Values estimated by a neural network (not calculations)

We ran ML-DFT-HSE06 on GeSn₁₅H₆₄ [P1, #1] and found that its estimated band gap is 5.2 eV.
We ran ML-DFT-HSE06 on the sodium cerium holmium telluride Na₃CeHo₂Te₆ [C2/m, #12] (remark: 4f levels left out) and found that its estimated band gap is 2.3 eV.
We ran ML-DFT-HSE06 on the ytterbium erbium gold oxide Yb₇ErAu₈O₂₄ [Cmmm, #65] (remark: 4f levels left out) and found that its estimated band gap is 3.4 eV.
When Pb15SbS32 [I4] is calculated with ML-DFT-HSE06, the estimated band gap is 0.0 eV.
We ran ML-DFT-HSE06 on Sr₃CaY₄Al₁₂O₂₈ [P4̄m2, #115] and found that its estimated band gap is 5.5 eV.
When the silver copper sulfide AgCu₃S₂ [Ibam, #72] is calculated with ML-DFT-HSE06, the estimated band gap is 1.8 eV.
We ran ML-DFT-HSE06 on the mercury iridium bismuth sulfide HgIrBiS₂ [Pca2₁, #29] and found that its estimated band gap is 0.7 eV.
We ran ML-DFT-HSE06 on SiNi₇W₄O₂₁ [R3c, #161] and found that its estimated band gap is 4.2 eV.
When GaVO₄ (gallium vanadate) [Cmcm, #63] is calculated with ML-DFT-HSE06, the estimated band gap is 4.9 eV.
When Sn5Te4Au10O6 [Pm] is calculated with ML-DFT-HSE06, the estimated band gap is 0.0 eV.
We ran ML-DFT-HSE06 on Ca₃I₂N₃Cl [R3̄m, #166] and found that its estimated band gap is 2.7 eV.
When Li₆Zr₃Ta₂Se₃O₂₃ [Pna2₁, #33] is calculated with an ML model of an optimally tuned hybrid with spin-orbit coupling, the estimated band gap is 5.6 eV.
When the dysprosium yttrium niobium oxide Dy₂YNbO₇ [Cmcm, #63] is calculated with ML-DFT-HSE06 (remark: 4f levels left out), the estimated band gap is 4.3 eV.
We ran ML-DFT-HSE06 on At₅Te₃ [Cmcm, #63] and found that its estimated band gap is 0.1 eV.
When the calcium beryllium tin arsenide CaBe₇Sn₈As₁₆ [I4̄, #82] is calculated with ML-HSEsol, the estimated band gap is 1.1 eV.
When Mn(CO₃)(O₂) [P1, #1] is calculated with ML-DFT-HSE06, the estimated band gap is 2.7 eV.
When Na4Pu2MgF8 [P4mm] is calculated with ML-DFT-HSE06, the estimated band gap is 1.2 eV.
We ran ML-GW (G₀W₀@r²SCAN) on MgGe₂C₂N₆ [P4mm, #99] and found that its estimated band gap is 4.4 eV.
We ran ML-DFT-HSE06 on the Cd-Pb-Au compound Cd₇PbAu₁₆ [P3m1, #156] and found that its estimated band gap is 0.0 eV.
When the titanium palladium selenide TiPdSe₅ [Cmcm, #63] is calculated with ML-DFT-HSE06, the estimated band gap is 0.0 eV.
We ran ML-DFT-HSE06 on the calcium zirconium fluoride Ca₂ZrF₈ [P1, #1] and found that its estimated band gap is 8.4 eV.
When CsSi₃BP₄ [P2₁/m, #11] is calculated with ML-DD-r²SCANH with spin-orbit coupling, the estimated band gap is 2.4 eV.
We ran ML-DFT-HSE06 on Pt₃Hf₃Re₈Se₁₂S₁₆ [P1̄, #2] and found that its estimated band gap is 1.1 eV.
When LaInOSe2 [P4/nmm] is calculated with ML-DFT-HSE06, the estimated band gap is 1.4 eV.
We ran ML-DFT-HSE06 on the silver cadmium indium sulfide Ag₂CdIn₂S₅ [C222₁, #20] and found that its estimated band gap is 1.5 eV.
When CdIn₂SeS₃ [P1, #1] is calculated with ML-DFT-HSE06, the estimated band gap is 2.2 eV.
We ran ML-DFT-HSE06 on ZrSb₃S₆ [P6₃22, #182] and found that its estimated band gap is 0.0 eV.
When the palladium platinum lead oxide Pd₃Pt₅Pb₂O₂₀ [P6₃mc, #186] is calculated with ML-GW (G₀W₀@r²SCAN), the estimated band gap is 1.8 eV.
We ran ML-DFT-HSE06 on Zn₁₀Ga₁₅Co₄BO₄₂ [P3m1, #156] and found that its estimated band gap is 2.8 eV.
We ran ML-DFT-HSE06 on the calcium strontium oxide CaSr₄O₅ [I4/m, #87] and found that its estimated band gap is 4.9 eV.
When the sodium palladium indium oxide Na₂PdIn₂O₆ [C2/m, #12] is calculated with ML-DD-RSH-CAM with spin-orbit coupling, the estimated band gap is 4.8 eV.
When CaGa6O10 [C2] is calculated with ML-DFT-HSE06, the estimated band gap is 4.2 eV.